Calculated results with some random noise added

h-boron nitride [P63/mmc, No. 194], vacancy–H defect pair (V_{B}–H_{i}) by approximate HSE06 hybrid DFT (remark: v_B can rearrange into a lower defect) => pair binding energy (positive means attraction) for (V_{B}–H_{i})^0 formed from V_{B}^-1 + H_{i}^+1 3.72 eV